Machine-learning estimates, not calculations

Crystal & Case & Functional & Result \\
\hline
YOF & interstitial W [+6], rhombohedral & surrogate r2SCAN & diffusion barrier 2.72 eV \\
zinc-blende ZnS & gallium atom occupying a sulfur site paired with a Hf_Zn substitution & estimated HSE06 & pair binding energy (Ga_S(+1) + Hf_Zn(+2) → Ga_S–Hf_Zn(+3)) -0.41 eV \\